Approximate values from a learned model for possibly hypothetical materials

compound	space group	theory	valence-band hole effective mass [m_e]
CaO15Ra4Sn5	P4/mmm, no. 123	ML-DFT-r2SCAN	2.32